YPd6Au5 in Cmmm, #65
functional: ML-DFT (r2SCAN)
average interband ε₂ between 800 and 2500 nm: 31

NbMoSn4 in I4/mcm, #140
functional: ML-DFT (r2SCAN)
average interband ε₂ between 800 and 2500 nm: 30

Ba2Sr8Ni in P-1, #2
functional: ML-DFT (r2SCAN)
average interband ε₂ between 800 and 2500 nm: 29

Ca2Sc3Sb4Pd23 in Amm2, #38
functional: ML-DFT (r2SCAN)
average interband ε₂ between 800 and 2500 nm: 40

CaLuZr2TiZn8 in P6/mmm, #191
functional: ML-DFT (r2SCAN)
average interband ε₂ between 800 and 2500 nm: 33

YNi2V5 in Immm, #71
functional: ML-DFT (r2SCAN)
average interband ε₂ between 800 and 2500 nm: 48

MnCoNiGa in P42/mmc
functional: ML-DFT (r2SCAN)
average interband ε₂ between 800 and 2500 nm: 12

ZnWIr2 in P4/mmm, #123
functional: ML-DFT (r2SCAN)
average interband ε₂ between 800 and 2500 nm: 24

Sc6Mg5Pt in Cmmm
functional: ML-DFT (r2SCAN)
average interband ε₂ between 800 and 2500 nm: 31

O6Pd5Si in Immm, #71
functional: ML-DFT (r2SCAN)
average interband ε₂ between 800 and 2500 nm: 6

SnRh2Pd in R-3m, #166
functional: ML-DFT (r2SCAN)
average interband ε₂ between 800 and 2500 nm: 46

Au8InGa2 in C2/m, #12
functional: ML-DFT (r2SCAN)
average interband ε₂ between 800 and 2500 nm: 54